Estimates for ideal, clean interfaces

- hexagonal Hf(0001)/cubic InP(111)B: ML-predicted r2SCAN+rVV10 (remark: this method failed a lab check: work of separation) work of separation 3.25 J/m²
- Fm-3m Al(100) on C2/m In2Ge2O7(111): ML-predicted r2SCAN+rVV10 (remark: this method failed a lab check: work of separation) work of separation 2.3 J/m²